# Estimates from a network trained on simulations for materials that may not exist

ML-r2SCAN+rVV10 run on SrCaY2F10 in I4/mmm finished: conduction-band effective mass = 1.0 m_0
ML-r2SCAN+rVV10 run on triclinic C10H3Br2Cl2AtN2 in P1, triclinic finished: conduction-band effective mass = 5 m_0